Predictions of a model fitted to DFT for known or invented materials (not calculations).

According to ML-HSE06 + spin-orbit coupling, the In0.625Ga0.375As0.5625P0.4375/InAs1−xPx (x = 0.75) heterojunction, coherently strained to (001)-oriented InP (remark: this method failed a lab check) has an electron barrier from the first layer into the second of 0.0 eV.
According to ML-DFT (r2SCAN), the (0001) facet of SrCr2Sb2O7 (space group No. 148) has an ionization potential of 4.3 eV.
At the ML-DFT (r2SCAN) level, YRuGa2 (space group Cmcm) shows a bulk modulus of 106 GPa.
According to an ML model of a dielectric-dependent hybrid + spin-orbit coupling, PbTiO3/LaYO3 on SrTiO3(001) (remark: this method failed a lab check) has an electron barrier from the first layer into the second of 3.4 eV.
At the ML-r2SCAN+rVV10 level, amorphous Y41Hf37Al22 oxide (remark: a learned potential made the glass) shows a density of 6.6 g/cm³.
At the ML-HSE06 + spin-orbit coupling level, the AlxGa1−xN (x = 0.1875)/In0.0625Al0.5Ga0.4375N heterojunction, coherently strained to (10−10)-oriented Al0.5Ga0.5N (remark: this method failed a lab check) shows an electron barrier from the first layer into the second of 0.1 eV.
At the ML-DFT (r2SCAN) level, PbWF6 (space group No. 166) shows a hole mass of 10 m_e.
At the ML-hybrid DFT (HSE06) level, Na3AgMo2O8·6H2O (space group No. 161) shows a predicted band gap of 4.8 eV.
At the ML-HSE06 + spin-orbit coupling level, GaAs0.625P0.375/AlP on In0.5Al0.5P(001) (remark: this method failed a lab check) shows an electron barrier from the first layer into the second of -0.5 eV.
At the ML-DFT (r2SCAN) level, Ca6Si2P (space group No. 189) shows a resistivity at 300 K of 115 μΩ cm.
At the ML-DFT (r2SCAN) level, BiGaO4 (space group No. 109) shows a formation energy of -1.4 eV/atom.
According to ML-DFT (r2SCAN), a neutral Va_V center in Cu3MnV4O14 (space group No. 1) (V-rich chemical potentials) has a formation energy of 9.0 eV.